Surrogate-model predictions

ML-HSE06 gives the nearest-neighbour pair of one C atom in place of a host O atom and interstitial Li in α-quartz SiO2 a binding energy (positive if they attract) (between neutral defects) of 4.11 eV. surrogate HSE06 gives N replacing an O atom beside Cl replacing an O atom in θ-Al2O3 an association energy for Cl_O(+1) + N_O(0) → Cl_O–N_O(+1) of 0.13 eV. ML-predicted r2SCAN gives B interstitial carrying total charge 0 in β-Si3N4 a migration energy of 1.04 eV. estimated HSE06 predicts that Mg on B's site next to P on B's site in cubic BN has a binding energy associated with Mg_B(-1) + P_B(+2) → Mg_B–P_B(+1) of 1.62 eV.